crystal  space group  method  electrical resistivity times electron mean free path (ρ·λ) for transport along the best axis [×10⁻¹⁶ Ω m²]
PdAs2  Pnnm  ML-r2SCAN meta-GGA  17.2